Properties predicted by machine learning for possibly hypothetical materials (not calculations):

When LiBSe2 (P-4m2) is calculated with ML-r²SCAN, the formation energy is -0.53 eV/atom.
When Cu4LaO3 (Pmm2, #25) is calculated with ML-r²SCAN, the formation energy is -1.35 eV/atom.
When LiSc7V7O28(ClO4) (Fmm2) is calculated with ML-HSE, the formation energy is -2.72 eV/atom.
We ran ML-r²SCAN on CeCu2Si (Cmcm, #63) and found that its formation energy is -0.42 eV/atom.
When Li2Cd4HgTe6 (I-4) is calculated with ML-HSEsol, the formation energy is -0.64 eV/atom.
When Ca2PdRh4Sb3 (P-4m2, #115) is calculated with ML-r²SCAN, the formation energy is -0.67 eV/atom.
We ran ML-r²SCAN on Zn2Cu15AgPd6 (P3m1, #156) and found that its formation energy is -0.10 eV/atom.
We ran ML-r²SCAN+rVV10 on Rb2PtAs2Se6 (P21) and found that its formation energy is -0.62 eV/atom.